Machine-learning estimates, not calculations

When trigonal CaMg2As2(0001) with an orthorhombic HfSi(210) overlayer is calculated with ML-r2SCAN+rVV10 (remark: this method failed a lab check: work of separation), the work of separation per unit area is 1.1 J/m².
When Cd(0001) on a delafossite-structured PtCoO2(11−20) substrate is calculated with ML-r2SCAN+rVV10 (remark: this method has passed no lab check, and failed one on pairs that react), the interface separation energy is 1.79 J/m².
We ran ML-r2SCAN+rVV10 on Aem2 Ta3S2(010) on I4/mmm Pa(110) and found that its work of separation per unit area is 2.35 J/m².
When cubic Co2MnSi(110) with a cubic VN(100) overlayer is calculated with ML-r2SCAN+rVV10, the work of separation per unit area is 2.39 J/m².
When Na(110) on a fluorite-structured CeO2(110) substrate is calculated with ML-r2SCAN+rVV10 (remark: this method failed a lab check: a work of adhesion's change between two substrates), the interface separation energy is 1.2 J/m².
When orthorhombic Nb2C(100) with a TiAl3-type NbGa3(112) overlayer is calculated with ML-r2SCAN+rVV10, the work of separation per unit area is 3.71 J/m².
We ran ML-r2SCAN+rVV10 on P4/mmm TiAl(101) on P213 PdGa(100) and found that its work of separation per unit area is 3.05 J/m².
When hexagonal TaB2(0001) with a body-centered cubic Mo(111) overlayer is calculated with ML-r2SCAN+rVV10, the work of separation per unit area is 4.65 J/m².
When AgMg(110) on V2C(111) (ζ-Fe2N structure) is calculated with ML-r2SCAN+rVV10 (remark: this method has passed no lab check, and failed one on pairs that react), the interface separation energy is 2.35 J/m².
When cubic FeRh(100) with a tetragonal V8N(110) overlayer is calculated with ML-r2SCAN+rVV10, the work of separation per unit area is 4.92 J/m².
We ran ML-r2SCAN+rVV10 on trigonal PtSe2(0001) with an orthorhombic TiSi(001) overlayer and found that its work of separation per unit area is 1.16 J/m².
When monoclinic As2Te3(100) with an orthorhombic NiGe(101) overlayer is calculated with ML-r2SCAN+rVV10 (remark: this method failed a lab check: work of separation), the work of separation per unit area is 0.74 J/m².
We ran ML-r2SCAN+rVV10 on cubic Na2S(110) with a cubic YbHg(110) overlayer (remark: this method failed a lab check: work of separation) and found that its work of separation per unit area is 0.88 J/m².
When cubic NbC(100) with a cubic TbHg(110) overlayer is calculated with ML-r2SCAN+rVV10, the work of separation per unit area is 2.18 J/m².
We ran ML-r2SCAN+rVV10 on cubic ZnSe(110) with a tetragonal Cr5B3(101) overlayer (remark: this method failed a lab check: work of separation) and found that its work of separation per unit area is 2.11 J/m².
When rhombohedral InSe(0001) with a face-centered cubic Au(110) overlayer is calculated with ML-r2SCAN+rVV10 (remark: this method failed a lab check: work of separation), the work of separation per unit area is 0.64 J/m².